orthorhombic LaCuMg₂Se₄ (space group #25) / ML-r²SCAN / K0: 59 GPa
monoclinic Hf₂Th₂Ni₂N (space group #8) / ML-r²SCAN+rVV10 / K0: 127 GPa
NbCr9Co23Ir3 (space group P3m1) / ML-r²SCAN / K0: 186 GPa
monoclinic LaMg₂SnGe (space group #10) / ML-r²SCAN / K0: 56 GPa